Surrogate-model predictions

We ran surrogate HSE06 on the Na_{i}–Cr_{i} complex in Si-I and found that its E_bind for neutral pair from neutral constituents (positive means attraction) is 0.3 eV.